These calculated values have been blurred a little, so none is exact.

According to approximate r²SCAN, the energy of vacancy formation for diffusion of Ag-site Ta via Ag vacancies in silver (Ag) (Fm3̄m, fcc) (remark: The lowest form has the vacancy as far from the guest as the definition allows, so they may repel, and be kept together only by the definition) equals 1.2 eV.
The energy of vacancy formation that approximate r²SCAN assigns to diffusion of Ti-site Ru via Ti vacancies in titanium (Ti) (P6₃/mmc, hcp) is about 2.44 eV.
This section concerns diffusion of Mo-site Ti via Mo vacancies in molybdenum (Mo) (Im3̄m, bcc), whose energy of vacancy formation in approximate r²SCAN is 3.2 eV.
In this work, the energy of vacancy formation for diffusion of Ti-site Co via Ti vacancies in titanium (Ti) (P6₃/mmc, hcp) (remark: The search reached its limit of time before it had tried every likely hop, so a lower path is likelier than usual) at the approximate r²SCAN level is about 2.2 eV.
In the approximate r²SCAN description of diffusion of Ir-site Al via Ir vacancies in iridium (Ir) (Fm3̄m, fcc), the energy of vacancy formation is 1.72 eV.
Here the energy of vacancy formation for diffusion of W-site Zn via W vacancies in tungsten (W) (Im3̄m, bcc) is given by approximate r²SCAN as 4.02 eV.
Q: What is the approximate r²SCAN energy of vacancy formation for diffusion of Ti-site Ga via Ti vacancies in titanium (Ti) (P6₃/mmc, hcp)? A: about 2.7 eV.
